Rough figures, taken from calculations and perturbed at random

## HfO2 (space group Pca21), complex of a C_O substitution and a vacant oxygen site
approximate HSE06 results
binding energy (attraction positive) for C_O(0) + v_O(+2) → C_O–v_O(+2): 1.33 eV

## 4H-SiC, chlorine replacing a carbon atom paired with phosphorus on the silicon site
approximate HSE06 results
defect-pair binding energy for Cl_C(-1) + P_Si(+1) + e⁻ → Cl_C–P_Si(-1): 1.52 eV